Rough figures, taken from calculations and perturbed at random.

The approximate r2SCAN functional places the E_rel (Ga site, GaAs atomic layer 2, main interface site = 0) for zinc substituted for aluminum or gallium at the interface between Al0.5Ga0.5As and the GaAs(001) substrate (at a coverage of 1.56 × 10¹⁴ atoms cm⁻²) at 0.00 eV.
In this work, the energy of the highest-lying transition state in which the impurity atom moves for V_Ti-mediated Sn_Ti diffusion in hcp titanium at the approximate r2SCAN level is 0.5 eV.
For a system consisting of the a-Ti0.62(Si,Ge)0.38/Si0.5Ge0.5 junction (sample 4) with one Ge atom of the amorphous film (site 6, next to 7 Ti and 2 Si) replaced by S, the approximate HSE06 (VASP, unrelaxed, k points: 2, spin: True) ΔSBH for electrons is 0.0 eV.
Here the hole Schottky barrier for the indium phosphide (100)–lead interface (remark: this method failed a lab check: a barrier's change between two contacts on one III–V crystal; this method failed a lab check: a barrier's change between two nitrides or other such compounds on Si or Ge) is given by approximate r2SCAN with HSE06 band edges as about 0.8 eV.
When a complex of an O self-interstitial and an O self-interstitial in IGZO (P2/m, ordered alloy structure) (remark: O_i–O_i(-4) may not be converged; at or just beyond a band edge in HSE06) is treated with approximate PBE0, the transition level (2-/4-) above E_v is 3.45 eV.
What does approximate HSE06 give for the energy of the highest-lying transition state in which the impurity atom moves of S migration by the vacancy mechanism in SnO (P4/nmm, tetragonal, on O's site, paired with a vacancy of O, charge +2)? about 0.37 eV.
The energy on the substitutional site in the first atomic layer of Si relative to the main interface site that approximate HSE06 assigns to C in place of Ge or Si at the interface of Si on Si0.75Ge0.25(001) (1.66×10¹⁴ per cm²) (remark: the alloy is an ordered stand-in) is 0.0 eV.
Our approximate HSE06 estimate of the double donor level (2+/+) above E_v for a complex of Zr at the Sc position and N at the O position in bixbyite scandium oxide is about 1.7 eV.
With the approximate r2SCAN+rVV10 with HSE06 band edges functional, the valence band offset (ZnO relative to HfO2) for P63mc ZnO(10-10) on Pbca HfO2(001) works out to 1.56 eV.
